Within ML-r²SCAN+rVV10, Ge₂PtRb₅ (P6₃/mmc, hexagonal) is found to have a cohesive energy of 2.42 eV/atom.